| compound | symmetry | functional | λ × ρ_0 [×10⁻¹⁶ Ω m²] |
|---|---|---|---|
| Sr3Ga2Sn3 | Cmcm | ML-r²SCAN | 50.5 |
| Ti3Te7 | Pmmn | ML-r²SCAN | 38.8 |
| ZrTa4B6 | R-3m | ML-r²SCAN | 20.4 |
| Sr3Zn2Ga2Pd7 | P21/c | ML-r²SCAN | 22.5 |
| YBAs2 | P-42m | ML-r²SCAN | 33.5 |
| Ca4BiSe3 | Pmmm | ML-r²SCAN+rVV10 | 39.3 |
| Ti2Ta2In | I4/mmm | ML-r²SCAN | 11.6 |
| LaNiGeSi2 | Pmc2_1 | ML-r²SCAN | 22.6 |
| SrLaNi4In2 | P-6m2 | ML-r²SCAN | 13.6 |
| In2Sn3Si2 | P1 | ML-r²SCAN | 40.4 |
| Ti3TaIr2 | P4/mmm | ML-r²SCAN | 12.3 |
| LiMg2Ni3 | P6_3/mmc | ML-r²SCAN | 12.1 |
| Sc4Ir3Pd | P4/mmm | ML-r²SCAN | 16.0 |
| Ti2CoSr9 | P4/mmm | ML-r²SCAN | 54.2 |
| Ba7SrIn2Pt | P3_221 | ML-r²SCAN | 71 |
| LaPtGe11 | C2/m | ML-r²SCAN | 35.1 |
| Ca10In3Sb3 | P-62m | ML-r²SCAN | 62.2 |
| Nb2V3Al | P6_3/mmc | ML-r²SCAN | 11.8 |
| La3Sc4Bi4C9 | R3m | ML-r²SCAN+rVV10 | 36.9 |
| Fe3Cu | Imma | ML-r²SCAN | 9.0 |
| IrPtGa2 | Pmc2_1 | ML-r²SCAN | 18.7 |
| Sr2GaAs4 | I4/mmm | ML-r²SCAN+rVV10 | 19.6 |
| Sc12Pt5Sb | Immm | ML-r²SCAN | 38.7 |
| ScVB3 | Cmcm | ML-r²SCAN | 13.9 |
| Zr2Pt2Ge | P4/mbm | ML-r²SCAN | 15.4 |
| Sr2CuZnGa2 | Ibam | ML-r²SCAN | 18.8 |
| YFe3Si2 | P63/mmc | ML-r²SCAN | 15.0 |
| Ni4RhSn4 | I4/mmm | ML-r²SCAN | 12.9 |
| AlSc2Au3 | P4/mmm | ML-r²SCAN | 12.0 |
| HfMnGe4Mo4 | P4/mmm | ML-r²SCAN | 22.0 |
| LiMn2Ni10Pd3Au7 | P6_3/mmc | ML-r²SCAN | 12.2 |
| LiCeSn2 | Cmcm | ML-r²SCAN | 40.9 |